Paired B-on-Ir and Ir-on-B antisites in Ga3BIr4 (space group No. 63) (charge: 0) was studied in ML-DFT (r2SCAN), where its energy cost of swapping two nearby atoms equals 2.68 eV.
Within ML-DFT (r2SCAN), paired Sc-on-Al and Al-on-Sc antisites in Ba2ScAlO5 (space group No. 166) (charge: 0) is found to have an energy cost of swapping two nearby atoms of 1.11 eV.
Paired La-on-Mg and Mg-on-La antisites in La6Mg23F (space group No. 85) (charge: 0) was studied in ML-DFT (r2SCAN), where its energy cost of swapping two nearby atoms equals 1.31 eV.
Paired Sr-on-Al and Al-on-Sr antisites in SrAl2O4 (space group No. 33) (charge: 0) was studied in ML-DFT (r2SCAN), where its energy cost of swapping two nearby atoms equals 3.95 eV.